Properties predicted by machine learning (not simulated directly):

Within ML-r2SCAN meta-GGA, Ba4FeNb3O12 (space group #229) is found to have a 650 nm reflectance of 7.0 %.
Mg2MnBiO6 (space group #14) was studied in ML-r2SCAN meta-GGA, where its predicted ∂Eg/∂(ln V) equals 0.75 eV.
AlSb (space group #223) was studied in ML-r²SCAN with spin–orbit coupling, where its spin-splitting coefficient α for conduction electrons equals 0.0000 eV Å.
Cu8Ni4Sn3Sb3C6 (space group #8) was studied in ML-r2SCAN meta-GGA, where its 650 nm reflectance equals 54.4 %.
Within ML-r²SCAN+rVV10, Ta3SeCl3Br4 (space group #156) is found to have a c-axis electron effective mass of 1.65 m0.
SrYOs10 (space group Pmmm) was studied in ML-r2SCAN meta-GGA, where its ħω of the lowest plasmon equals 16.8 eV.
GdNi4Cd (space group #216) was studied in ML-r2SCAN meta-GGA, where its imaginary part of the dielectric constant due to interband transitions at 3 eV equals 10.0.
YV3Mo2O15 (space group #72) was studied in ML-r2SCAN meta-GGA, where its c-axis electron effective mass equals 3.0 m0.
spinel HgIn2S4 was studied in ML-HSE06 hybrid DFT, where its electronic polarizability equals 26.3 Å³ per formula unit.
Ga4SnSe7 (space group Pmn21) was studied in ML-r²SCAN+rVV10, where its characteristic Debye temperature Θ equals 205 K.
ScPd2Au3 (space group #191) was studied in ML-r2SCAN meta-GGA, where its dip reflectivity R_dip equals 51.7 %.
Hg2OI2 (space group #72) was studied in ML-r²SCAN+rVV10 shifted to the HSE06 gap, where its Abbe number Vd equals 8.8.
Within ML-r2SCAN meta-GGA, Ti3Re3Pt2 (space group #47) is found to have a current spin polarisation P of 1 %.
Y2InSbO7 (space group #74) (calculated at 300 K) was studied in ML-r2SCAN meta-GGA, where its CV equals 2.51 MJ/(m³ K).
the interface of In0.25Al0.5625Ga0.1875As with InGaAs (12.5% In), pseudomorphic on GaAs(110) was studied in ML-HSE06 with spin–orbit coupling, where its predicted band gap of In0.25Al0.5625Ga0.1875As equals 1.68 eV.
Within ML-r²SCAN+U+rVV10, Cd13La7 (space group #13) is found to have a density of states at the Fermi level of 0.65 per eV per atom.